Approximate values from a learned model (not simulated directly).

We ran ML-r2SCAN+rVV10 with HSE06 band edges on PtGe(001) [Pnma]/SrN2O6(111) [Pa-3] (remark: this method failed a lab check) and found that its electron barrier is 0.8 eV.
When Fm-3m Ni(100) on P-4m2 Si3Ge(110) [diamond structure (100)] is calculated with ML-r2SCAN+rVV10 with HSE06 band edges (remark: this method failed a lab check), the electron barrier is 0.5 eV.
We ran ML-r2SCAN+rVV10 with HSE06 band edges on TiN(100) [Fm-3m]/CaCN2(01-12) [R-3m] (remark: this method failed a lab check) and found that its electron barrier is 1.6 eV.
When TiAl(110) [P4/mmm]/ThOTe(001) [P4/nmm] is calculated with ML-r2SCAN+rVV10 with HSE06 band edges (remark: this method failed a lab check), the electron barrier is -0.3 eV.
When TaC(100) [Fm-3m]/Si3Ge(112) [P-4m2] [diamond structure (110)] is calculated with ML-r2SCAN+rVV10 with HSE06 band edges (remark: this method failed a lab check), the electron barrier is 0.6 eV.
When Cr(111) [Im-3m]/Bi2Se3O10(100) [C2/c] is calculated with ML-r2SCAN+rVV10 with HSE06 band edges (remark: this method failed a lab check), the electron barrier is 1.5 eV.
We ran ML-r2SCAN+rVV10 with HSE06 band edges on Ru5Si3(110) [Pbam]/CaO(100) [Fm-3m] (remark: this method failed a lab check) and found that its electron barrier is 2.2 eV.
We ran ML-r2SCAN+rVV10 with HSE06 band edges on Fm-3m Ag(110) on I4/mmm Ba2ZnN2(001) (remark: this method failed a lab check) and found that its electron barrier is 0.6 eV.
When MoP(0001) [P-6m2]/Li2Te(111) [Fm-3m] is calculated with ML-r2SCAN+rVV10 with HSE06 band edges (remark: this method failed a lab check), the electron barrier is 0.5 eV.
When P6/mmm BaAg5(11-21) on Ama2 Sr2GeSe4(100) is calculated with ML-r2SCAN+rVV10 with HSE06 band edges (remark: this method failed a lab check), the electron barrier is 0.5 eV.
When TiAl3(112) [I4/mmm]/BaPdS2(110) [Cmcm] is calculated with ML-r2SCAN+rVV10 with HSE06 band edges (remark: this method failed a lab check), the electron barrier is 0.0 eV.
We ran ML-r2SCAN+rVV10 with HSE06 band edges on Ba2Nb5O9(001) [P4/mmm]/Cu3NbS4(110) [P-43m] (remark: this method failed a lab check) and found that its electron barrier is 0.6 eV.
When Sr(10-10) [P63/mmc]/K2O(111) [Fm-3m] is calculated with ML-r2SCAN+rVV10 with HSE06 band edges (remark: this method failed a lab check), the electron barrier is 1.6 eV.
When TbTe(100) [Fm-3m]/UO3(100) [Pm-3m] is calculated with ML-r2SCAN+rVV10 with HSE06 band edges (remark: this method failed a lab check; 4f levels left out), the electron barrier is 0.4 eV.
When Ti5Si3(10-10) [P63/mcm]/AgTcO4(001) [I41/a] is calculated with ML-r2SCAN+rVV10 with HSE06 band edges (remark: this method failed a lab check), the electron barrier is 0.1 eV.
When I41/amd Sn(100) on Pnma BaCu2S2(101) is calculated with ML-r2SCAN+rVV10 with HSE06 band edges (remark: this method failed a lab check), the electron barrier is 1.2 eV.
We ran ML-r2SCAN+rVV10 with HSE06 band edges on MoO2(101) [P42/mnm]/CdO(100) [Fm-3m] (remark: this method failed a lab check) and found that its electron barrier is -1.1 eV.
We ran ML-r2SCAN+rVV10 with HSE06 band edges on Fddd TiSi2(111) on Pnma LaCrO3(110) (remark: this method failed a lab check) and found that its electron barrier is 1.8 eV.
When I41md TaP(001) on Cmc21 HfGeTe4(010) is calculated with ML-r2SCAN+rVV10 with HSE06 band edges (remark: this method failed a lab check), the electron barrier is 0.3 eV.
When ZrB2(10-11) [P6/mmm]/MgAl2C2(0001) [P-3m1] is calculated with ML-r2SCAN+rVV10 with HSE06 band edges (remark: this method failed a lab check), the electron barrier is 1.6 eV.
When Ti2AlC(0001) [P63/mmc]/Ga2O3(0001) [R-3c] is calculated with ML-r2SCAN+rVV10 with HSE06 band edges (remark: this method failed a lab check), the electron barrier is 0.1 eV.
We ran ML-r2SCAN+rVV10 with HSE06 band edges on NbB(010) [Cmcm]/Sc2O3(110) [Ia-3] (remark: this method failed a lab check) and found that its electron barrier is 1.4 eV.
We ran ML-r2SCAN+rVV10 with HSE06 band edges on Cr3C(001) [Pnma]/CuGaSe2(101) [I-42d] (remark: this method failed a lab check) and found that its electron barrier is 0.5 eV.
We ran ML-r2SCAN+rVV10 with HSE06 band edges on CuAu3(111) [Pm-3m]/BaS(100) [Fm-3m] (remark: this method failed a lab check) and found that its electron barrier is 1.1 eV.
We ran ML-r2SCAN+rVV10 with HSE06 band edges on W(110) [Pm-3n]/CoO(100) [Fm-3m] (remark: this method failed a lab check) and found that its electron barrier is 2.0 eV.
We ran ML-r2SCAN+rVV10 with HSE06 band edges on Gd2BiO2(001) [I4/mmm]/BaO2(110) [I4/mmm] (remark: this method failed a lab check; 4f levels left out) and found that its electron barrier is 0.5 eV.
We ran ML-r2SCAN+rVV10 with HSE06 band edges on PdTe2(0001) [P-3m1]/KBr(100) [Fm-3m] (remark: this method failed a lab check) and found that its electron barrier is 3.5 eV.
When PrH2(110) [Fm-3m]/Al2O3(01-12) [R-3c], coincidence cell 2 is calculated with ML-r2SCAN+rVV10 with HSE06 band edges (remark: this method failed a lab check; 4f levels left out), the electron barrier is 3.0 eV.
When TiSi(110) [Pnma]/TlSe(110) [I4/mcm] is calculated with ML-r2SCAN+rVV10 with HSE06 band edges (remark: this method failed a lab check), the electron barrier is 0.1 eV.
When CoPt(100) [P4/mmm]/GaSb(110) [F-43m] is calculated with ML-r2SCAN+rVV10 with HSE06 band edges (remark: this method failed a lab check), the electron barrier is 0.5 eV.
When TaB2(10-12) [P6/mmm]/AlGaN2(010) [Pmc21] [wurtzite (10-10)], coincidence cell 2 is calculated with ML-r2SCAN+rVV10 with HSE06 band edges (remark: this method failed a lab check), the electron barrier is 1.8 eV.
When Nb2AlC(0001) [P63/mmc]/GaP(110) [F-43m] is calculated with ML-r2SCAN+rVV10 with HSE06 band edges (remark: this method failed a lab check), the electron barrier is 1.0 eV.